Approximate values from a learned model for known or invented materials (not calculations):

We ran ML-r2SCAN on RbHTeOF₄ (P2₁) and found that its hole effective mass is 11.4 m_0.
When CsCl₂ (Pnna) is calculated with ML-r2SCAN+rVV10, the hole effective mass is 5.4 m_0.
We ran ML-r2SCAN+rVV10 on CuB2C8N8 (C2/m) and found that its hole effective mass is 12.9 m_0.
We ran ML-r2SCAN+rVV10 on C₇H₁₂O₁₀SZn (Cc) and found that its hole effective mass is 9.0 m_0.
When K₂GaSc₅O₁₀·4H₂O (C222₁) is calculated with ML-r2SCAN, the hole effective mass is 4.1 m_0.
We ran ML-r2SCAN+rVV10 on Sr₄AsPCl₂ (P2/m) and found that its hole effective mass is 1.77 m_0.
We ran ML-r2SCAN+U on BiFe2TaO8 (Imm2) and found that its hole effective mass is 2.07 m_0.
When Sc₄Ge₃O₁₂ (P1) is calculated with ML-r2SCAN, the hole effective mass is 7.9 m_0.
We ran ML-r2SCAN on KLiTiF₆ (P6̄) and found that its hole effective mass is 22.2 m_0.
We ran ML-r2SCAN on KLiSi₂O₅ (P2₁) and found that its hole effective mass is 13.6 m_0.
When TlAgSrF6 (P42nm) is calculated with ML-r2SCAN, the hole effective mass is 6.4 m_0.
When Ra₂MnN₃ (Cmce) is calculated with ML-r2SCAN, the hole effective mass is 1.99 m_0.